interface of BaxPb1−xTiO3 (x = 0.5) with KTaxSb1−xO3 (x = 0.5), strained to PbTiO3 (001); an ML model of a dielectric-dependent hybrid with spin–orbit coupling (remark: this method failed a lab check); conduction-band edge of KTa0.5Sb0.5O3 above that of Ba0.5Pb0.5TiO3 1.29 eV
mercury(II) sulfide (space group P3_221, No. 154), Li_Hg defect; ML-r2SCAN+rVV10 with HSE06 band edges (remark: further charges may be stable); charge-state transition level (0/1-) referenced to the VBM 0.56 eV
HfZr3O8 (space group P-42m, No. 111), Fe_i defect; an ML model of the study of a defect (r2SCAN, against HSE06's band edges) (remark: further charges may be stable); mid-gap defect formation energy in the most favourable chemical-potential limit 1.83 eV
Na2LiZr6Si5B4 (space group P6_3/mcm, No. 193), Li and Si on each other's sites, charge: 0; ML-DFT-r2SCAN; site-exchange energy for two neighboring atoms 1.24 eV
amorphous Hf66Co23Mg11 oxide; ML-r2SCAN+rVV10 (remark: a learned potential made the glass); energy of formation -3.33 eV atom⁻¹
Fe7(BP4O16)(PO4)4 (space group P1, No. 1), B and Fe on each other's sites, charge: 0; ML-r2SCAN+U; site-exchange energy for two neighboring atoms 1.09 eV
TiO2-ZrO2-La2O3 glass (molar ratio 49.2:48.2:2.6); ML-r2SCAN with HSE06's shift (remark: a learned potential made the glass; this method failed a lab check); predicted Eg (Tauc) 4.26 eV
LiCr(TeO3)2 (space group P3, No. 143); ML-r2SCAN+U; shear modulus μ 31.1 GPa
Ir2VO7 (space group C2/c, No. 15), interstitial oxygen diffusion, path: the easiest; ML-r2SCAN+rVV10 on a learned potential's paths; migration energy barrier 0.88 eV
monolayer SnO on Al(110); ML-r2SCAN+rVV10 with HSE06 band edges (remark: this method failed a lab check); ΦBn 1.63 eV
MnTi3N2 (space group P6_3/mmc, No. 194), (11-20) face; ML-DFT-r2SCAN; surface formation energy 2.05 J/m2
CaNd2Se3 (space group P-3m1), (10-13) surface; ML-r2SCAN+rVV10; E_vac − EF 2.64 eV
GeSiS (space group P222_1, No. 17); ML-r2SCAN+rVV10; bulk modulus K 41.5 GPa
Cs2CaC2Cl3F7 (space group P1, No. 1); ML-DFT-HSE06; predicted band gap 6.66 eV
Se67Si16Ga9S8 glass; ML-r2SCAN+D3 (remark: a learned potential made the glass); ΔEf -0.30 eV atom⁻¹
interface of In0.4375Al0.5625As0.875P0.125 with MgS, strained to InP (001); ML-HSE06 with spin–orbit coupling (remark: this method failed a lab check); conduction-band edge of MgS above that of In0.4375Al0.5625As0.875P0.125 0.44 eV
Al0.49Si0.33Hf0.18O1.3N0.3 glass; ML-DFT-r2SCAN (remark: a learned potential made the glass); static k value 9.4
TeO2 (space group Pbca), Nd on Te's site, in the growth that favours it most; ML-r2SCAN+rVV10 with HSE06 band edges (remark: further charges may be stable); formation energy ΔEf with the Fermi level at the center of the bandgap 1.49 eV
Ba4As3 (space group I-43d, No. 220); ML-r2SCAN, quasi-harmonic to first order; mean linear thermal expansion coefficient at room temperature from r2SCAN 17.3 ×10⁻⁶ K⁻¹
Hg2UO4 (space group P-1, No. 2); ML-r2SCAN+rVV10; conduction-band effective mass 3.1 m_0
Sc4NiRu3 (space group P4/mmm, No. 123), (211) face; ML-RPBE; ΔE_ads(OOH) at the RPBE level 1.77 eV
Cu21Tc3P7O36 (space group R-3m, No. 166); ML-DFT-PBEsol; ρ(300 K) 143 uOhm cm
amorphous S57Se43; an ML model of a learned potential; density 2.92 g/cm^3
Mg6GeO8 (space group Fm-3m, No. 225), Al_Ge defect; ML-r2SCAN with HSE06 band edges (remark: further charges may be stable); charge-state transition level (0/1-) referenced to the VBM 1.75 eV